Predictions of a model fitted to DFT

1. KBa2CrTa2O9 [P-3m1]: ML-r²SCAN shear elastic modulus 117 GPa
2. cubic SrMnV<sub>4</sub>Ag<sub>2</sub>MoS<sub>12</sub> [Fm-3m, No. 225]: ML-r²SCAN (remark: without LO-TO splitting) highest optical phonon frequency at Γ 391 cm^-1
3. monoclinic Ba<sub>2</sub>HOAt [C2/m, No. 12], (10-1) surface, from the bulk band edges: ML-HSE IP 5.12 eV
4. triclinic AlSi<sub>2</sub>Mo<sub>15</sub>S<sub>35</sub> [P1, No. 1], (10-1) surface: ML-RPBE E<sub>ads</sub>(O) from RPBE 0.71 eV
5. I4/mmm Cs2HgO2(001) on Ia-3 Dy2O3(110): ML-r2SCAN+rVV10 (remark: this method failed a lab check) separation work 0.67 J/m^2
6. film of TaPt<sub>3</sub> on AlGaN<sub>2</sub> (0001): ML-r2SCAN with HSE06 band edges (remark: this method failed a lab check) E<sub>c</sub> − E<sub>F</sub> at the interface 1.71 eV
7. monoclinic Ba<sub>7</sub>Eu<sub>3</sub>PI<sub>17</sub> [P2<sub>1</sub>/c, No. 14]: ML-DD-RSH-CAM with spin-orbit coupling predicted bandgap energy 3.30 eV
8. Sn<sub>0.0625</sub>Ge<sub>0.9375</sub>/Ge<sub>0.6875</sub>Si<sub>0.3125</sub>, pseudomorphic on InP(001): ML-HSE06 + SOC (remark: this method failed a lab check) electron barrier from the first layer into the second layer 0.07 eV
9. KZnScCl6 [P-31c]: ML-r2SCAN+rVV10 formation energy -2.11 eV/atom
10. film of Ni (111) on ZnTiO<sub>3</sub> (10−14): ML-r2SCAN+rVV10 with HSE06 band edges E<sub>c</sub> − E<sub>F</sub> at the interface 1.51 eV
11. orthorhombic NaAuP [Cmce, No. 64], (010) surface: ML-r2SCAN+rVV10 IP 3.70 eV
12. LiMg2InSb4 [Pc], neutral Sb vacancy, Sb-rich: ML-r2SCAN+rVV10 energy of formation 1.28 eV